Estimated by a model fitted to DFT

orthorhombic GeS(001)/cubic BaSe(100) was studied in ML-predicted r2SCAN+rVV10, where its work of separation equals 0.3 J/m².
a Sc(0001)/α-cristobalite-type SiO2(111) stack was studied in ML-predicted r2SCAN+rVV10 (remark: this method failed a lab check: a work of adhesion's change between two substrates), where its work of separation equals 2.2 J/m².
Within ML-predicted r2SCAN+rVV10, a NiAl(110)/C54-type TiSi2(010) stack (remark: this method has passed no lab check, and failed one on pairs that react) is found to have a work of separation of 2.8 J/m².
Within ML-predicted r2SCAN+rVV10, tetragonal Pa(101)/orthorhombic Ca2Si(011) (remark: this method failed a lab check: work of separation) is found to have a work of separation of 1.7 J/m².
Within ML-predicted r2SCAN+rVV10, hexagonal Ti3Al(10-10)/orthorhombic Mg2PN3(100) (remark: this method failed a lab check: work of separation) is found to have a work of separation of 2 J/m².
Within ML-predicted r2SCAN+rVV10, cubic GdSb(100)/monoclinic HfTe3(001) is found to have a work of separation of 1 J/m².
cubic PdAs2(110)/cubic Ag3PO4(110) was studied in ML-predicted r2SCAN+rVV10 (remark: this method failed a lab check: work of separation), where its work of separation equals 1.3 J/m².
Within ML-predicted r2SCAN+rVV10, cubic V3Sb(110)/hexagonal WC(11-20) is found to have a work of separation of 6.1 J/m².
Within ML-predicted r2SCAN+rVV10, cubic Cs2TeBr6(100)/monoclinic PaOBr3(10-1) is found to have a work of separation of 0.2 J/m².
hexagonal MoC(10-10)/cubic SnTe(100) was studied in ML-predicted r2SCAN+rVV10 (remark: this method failed a lab check: work of separation), where its work of separation equals 1.2 J/m².
Within ML-predicted r2SCAN+rVV10, trigonal Ag2F(10-10)/cubic Al(110) is found to have a work of separation of 2.4 J/m².
Within ML-predicted r2SCAN+rVV10, tetragonal Pa(110)/orthorhombic PdGe(011) is found to have a work of separation of 3.2 J/m².
Within ML-predicted r2SCAN+rVV10, tetragonal CdSnAs2(110)/cubic SnF3(110) is found to have a work of separation of 0.5 J/m².
Within ML-predicted r2SCAN+rVV10, Fm-3m Rh(110) on R-3m BaNiF6(10-10) (remark: this method failed a lab check: work of separation) is found to have a work of separation of 1.4 J/m².
Within ML-predicted r2SCAN+rVV10, tetragonal FePd(001)/tetragonal NaMgAs(101) (remark: this method failed a lab check: work of separation) is found to have a work of separation of 1.6 J/m².
Within ML-predicted r2SCAN+rVV10, hexagonal Ni3N(0001)/rhombohedral NaErS2(0001) (remark: this method failed a lab check: work of separation) is found to have a work of separation of 0.6 J/m².
Within ML-predicted r2SCAN+rVV10, P6/mmm YB2(10-11) on P63/mmc Ho(0001) is found to have a work of separation of 2.7 J/m².
orthorhombic Cu3Al(001)/cubic NdS(100) was studied in ML-predicted r2SCAN+rVV10, where its work of separation equals 1.7 J/m².
hexagonal NbN(10-10)/orthorhombic CoB(110) was studied in ML-predicted r2SCAN+rVV10, where its work of separation equals 2.9 J/m².
Within ML-predicted r2SCAN+rVV10, cubic Al(111)/cubic VH2(111) is found to have a work of separation of 1.8 J/m².
Within ML-predicted r2SCAN+rVV10, trigonal Pr2O3(0001)/rhombohedral Ba2PCl(10-14) is found to have a work of separation of 0.8 J/m².
Within ML-predicted r2SCAN+rVV10, tetragonal YSi2(001)/rhombohedral KLaS2(10-11) (remark: this method failed a lab check: work of separation) is found to have a work of separation of 0.5 J/m².
tetragonal CaZnF4(101)/cubic CaF2(111) was studied in ML-predicted r2SCAN+rVV10, where its work of separation equals 0.7 J/m².
Im-3m W(100) on Pnma TiB(101) was studied in ML-predicted r2SCAN+rVV10, where its work of separation equals 6.1 J/m².